Machine-learning estimates, not calculations

Within ML-predicted r2SCAN, Mo on Zr moving with a neighbouring V_Zr carrying total charge -2 in ZrO2 in P42/nmc (tetragonal) is found to have a kinetic barrier to long-range diffusion of 3.39 eV.

The +4 state of interstitially diffusing Pt in orthorhombic YF3 was studied in ML-predicted r2SCAN, where its rate-limiting migration barrier equals 2.45 eV.

Within ML-estimated HSE06, interstitial Si diffusion in Ge in Fd-3m (diamond-cubic, charge +2) is found to have a migration energy of 1.15 eV.

Within ML-HSE06, vacancy-assisted Ta on Si sites (with V_Si) with charge +1 in SiC (3C) is found to have a diffusion barrier of 6.08 eV.

The -2 state of P_Zn with a neighbouring V_Zn in ZnSe (zinc-blende) was studied in estimated r2SCAN, where its long-range migration barrier equals 2.02 eV.

Within ML-r2SCAN, Ta migration by the vacancy mechanism in Al2O3 in R-3c (corundum, on Al's site, paired with a vacancy of Al, charge -3) is found to have a hopping barrier for long-range diffusion of 2.77 eV.

Within surrogate r2SCAN, Ge on the B site paired with a B vacancy in the 0 charge state in zinc-blende BAs is found to have a rate-limiting migration barrier of 3.91 eV.

Within ML-estimated r2SCAN, vacancy-assisted Zn on Si sites (with V_Si) in NiSi (orthorhombic) is found to have an energy barrier for diffusion (excluding formation) of 1.72 eV.

Within ML-estimated r2SCAN, vacancy-mediated Ti_Zn (V_Zn partner) [-3] in ZnTe in F-43m (zinc-blende) is found to have a hopping barrier for long-range diffusion of 1.47 eV.

Within ML-estimated HSE06, Co in interstitial configuration carrying total charge +2 in BN (zinc-blende) is found to have a migration barrier of 1.53 eV.

Migration of interstitial As in ZnS in F-43m (zinc-blende, charge 0) was studied in surrogate HSE06, where its energy barrier for diffusion (excluding formation) equals 0.72 eV.

Mo on the Cd site paired with a Cd vacancy carrying total charge -2 in zinc-blende CdTe was studied in ML-r2SCAN, where its kinetic barrier to long-range diffusion equals 1.39 eV.

Sb interstitial, q = +1 in rutile GeO2 was studied in estimated r2SCAN, where its rate-limiting migration barrier equals 0.91 eV.